Estimated by a model fitted to DFT

formula	method	remark	result
cubic iridium(100)/orthorhombic iridium monosilicide (010) interface	ML-predicted r²SCAN+rVV10	-	interface separation energy 4.78 J m⁻²
R-3c Ni3C(01-12) on P63/mmc BaAgP(0001)	ML-predicted r²SCAN+rVV10	this method failed a lab check: work of separation	interface separation energy 1.14 J m⁻²
hexagonal lanthanum(0001)/trigonal Sb₂Te(0001) interface	ML-predicted r²SCAN+rVV10	-	interface separation energy 2.01 J m⁻²
tetragonal ditantalum boride (101)/α-Ga(100) interface	ML-predicted r²SCAN+rVV10	-	interface separation energy 3.54 J m⁻²
orthorhombic hafnium monosilicide (110)/tetragonal iron palladium (001) interface	ML-predicted r²SCAN+rVV10	-	interface separation energy 4.25 J m⁻²
cubic BaNbO₃(110)/α-Pt₂Si(101) interface	ML-predicted r²SCAN+rVV10	-	interface separation energy 1.42 J m⁻²
Fm-3m YH2(110) on C2/c ZnSiO3(100)	ML-predicted r²SCAN+rVV10	this method failed a lab check: work of separation	interface separation energy 2.61 J m⁻²
fcc platinum(111)/monoclinic V₂Se₉(110) interface	ML-predicted r²SCAN+rVV10	this method failed a lab check: work of separation	interface separation energy 1.51 J m⁻²
orthorhombic Ag₃Sn(001)/orthorhombic iron diselenide (001) interface	ML-predicted r²SCAN+rVV10	this method failed a lab check: work of separation	interface separation energy 1.37 J m⁻²
Fm-3m Pt(100) on Pnma CaH2(011)	ML-predicted r²SCAN+rVV10	this method failed a lab check: work of separation	interface separation energy 2.94 J m⁻²
tetragonal tantalum dioxide (100)/trigonal V₆C₅(0001) interface	ML-predicted r²SCAN+rVV10	-	interface separation energy 3.82 J m⁻²
tungsten disilicide (101) covered by nickel(001)	ML-predicted r²SCAN+rVV10	this method has passed no lab check, and failed one on pairs that react	work of interfacial separation per unit area 4.45 J m⁻²